ML estimates for real and hypothetical materials (not simulated directly)

[ML-r²SCAN+rVV10] AlH6C8SO8 [P21/c]: valence-band hole effective mass = 7.4 m₀
[ML-r2SCAN meta-GGA] K5GeAs3 [P21/c]: valence-band hole effective mass = 3.7 m₀
[ML-r²SCAN+U] KZnFe(AsO4)2 [P21/c]: valence-band hole effective mass = 13.5 m₀
[ML-r²SCAN+rVV10] AlSeBr [P63mc]: valence-band hole effective mass = 1.33 m₀
[ML-r²SCAN+rVV10] NH2SeF5 [P21]: valence-band hole effective mass = 6.5 m₀
[ML-r²SCAN+rVV10] RbLaSeS [R3m]: valence-band hole effective mass = 1.45 m₀
[ML-r²SCAN+U] nickel gallate (NiGa2O4) [Cm]: valence-band hole effective mass = 4.2 m₀
[ML-r2SCAN meta-GGA] K2LiPF6 [Fm-3m]: valence-band hole effective mass = 3.4 m₀
[ML-r²SCAN+rVV10] C13H13Si5O6 [P-1]: valence-band hole effective mass = 6.1 m₀
[ML-r²SCAN+rVV10] K2Mn3Se4 [Ibam]: valence-band hole effective mass = 3.5 m₀
[ML-r²SCAN+rVV10] AlSiS3 [R-3]: valence-band hole effective mass = 1.28 m₀
[ML-HSE06+SOC] Nd3NiGaSe7 [P63]: valence-band hole effective mass = 1.81 m₀